Predictions of a model fitted to DFT for known or invented materials

At the ML-r2SCAN+U level, Zn2MgO6 [Pnnm] (at 300 K) shows an isotopically pure lattice thermal conductivity of 7.6 W/(m K). At the ML-r2SCAN+rVV10 level, amorphous Nb37Mg29Y22Si12 oxide (remark: a learned potential made the glass) shows a formation energy of -3.15 eV/atom.